Approximate values: calculated results with some random noise added.

Note that the approximate r2SCAN+rVV10 with HSE06 band edges conduction band discontinuity ΔEc (positive if higher in the film) for monoclinic GeS2(001)/orthorhombic YF3(101) is about -3.03 eV.
System: rhombohedral BaTiF6(01-12)/orthorhombic CrSBr(001); functional: approximate r2SCAN+rVV10 with HSE06 band edges; conduction band discontinuity ΔEc (positive if higher in the film): about 1.50 eV.
Result for cubic C(110)/tetragonal CuInTe2(110), approximate r2SCAN+rVV10 with HSE06 band edges level, conduction band discontinuity ΔEc (positive if higher in the film): 2.82 eV.
We consider Pn-3m Ag2O(100) on R-3m KLaTe2(10-14), for which the approximate r2SCAN+rVV10 with HSE06 band edges conduction band discontinuity ΔEc (positive if higher in the film) is -1.41 eV.
